Crystal; Symmetry; Case; Method; Remark; Result
cubic TaN(100) on top of tetragonal BaCu₂O₂(112); -; -; ML-r2SCAN+rVV10 with HSE06 band edges; this method failed a lab check; Schottky barrier to the conduction band 0.5 eV
Sr₀.₈In₀.₂O₁.₁–GaAs interface; -; -; ML-r2SCAN with hybrid band edges; "a learned potential made the glass; this method failed a lab check"; conduction band discontinuity (Sr₀.₈In₀.₂O₁.₁ minus GaAs) 0.7 eV
(310)-oriented BAl₅O₉ surface; C2/m; -; an ML model of the study of adsorption in HSE06 (starting from r2SCAN's structures); -; adsorption energy E_ads of H₂O calculated with the HSE06 hybrid functional -1.4 eV
iron (Fe); Im-3m; niobium dissolved at low concentration; ML-r2SCAN meta-GGA; -; heat of solution with respect to the pure elemental solute 0.2 eV